ML estimates for possibly hypothetical materials

a hexagonal VB2 (10-12) contact on hexagonal CuAlO2 (10-10) was studied in ML-r²SCAN+rVV10 with HSE06 band edges (remark: this method failed a lab check), where its n-type SBH equals 1.41 eV. monoclinic Rb2HfPb2Se6 (C2/m) was studied in ML-r²SCAN+rVV10, where its hole effective mass m_h* equals 0.85 m0. Within ML-r²SCAN+rVV10, Fm-3m Pt(111) on Cmc21 BaZnF4(010) (remark: this method failed a lab check) is found to have a work of separation (WoS) of 0.52 J/m^2. Within ML-r²SCAN+rVV10 with HSE06 band edges, the sodalite-type Ca4Al6O13 (100)/orthorhombic Bi2O2S (011) interface is found to have a valence band offset of Ca4Al6O13 with respect to Bi2O2S of -1.67 eV. Within ML-r²SCAN+D3, melt-quenched amorphous Sb16Se84 (remark: a learned potential made the glass) is found to have an E_form of 0.02 eV per atom. orthorhombic Sr3Ni6Sn5 (Immm) was studied in ML-DFT (r2SCAN), where its plasma frequency equals 3.21 eV. melt-quenched amorphous As13Sb24Si4Se59 was studied in ML-DFT (r2SCAN) (remark: a learned potential made the glass), where its total dielectric constant (electronic + ionic) equals 17.9. Within ML-RPBE, the (10-10) surface plane of hexagonal TbNiIn (P-62m) is found to have a DFT (RPBE) adsorption energy for O* of -2.00 eV. CsRbNaEuSb2 (P-4m2) was studied in ML-r²SCAN+rVV10, where its predicted E_g equals 0.11 eV. the InGaAs2 (110)/PtGa2 interface was studied in ML-DFT (r2SCAN), where its interfacial energy σ equals 0.77 J/m^2. ZrC (100)/monolayer HfSe2 was studied in ML-r²SCAN+rVV10 with HSE06 band edges (remark: this method failed a lab check), where its n-type SBH equals 0.17 eV. Within ML-r²SCAN+rVV10 with HSE06 band edges, the hexagonal WSe2 (0001)/orthorhombic CsS (101) interface, coincidence cell 2 is found to have a valence band offset of WSe2 with respect to CsS of -0.58 eV. Within ML-r²SCAN+D3, melt-quenched amorphous As51Sb20S29 (remark: a learned potential made the glass) is found to have an E_form of 0.01 eV per atom. Si2Sc3Ir6 (P-1) was studied in ML-DFT (r2SCAN), where its plasma frequency equals 2.35 eV. Within ML-DFT (r2SCAN), the (100) surface plane of orthorhombic Ho4AsSi3 (Pmm2) is found to have a surface formation energy of 1.22 J/m^2. rhombohedral K16ZnCd3P8 (R-3m) was studied in ML-r²SCAN+rVV10, where its formation enthalpy equals -0.47 eV per atom.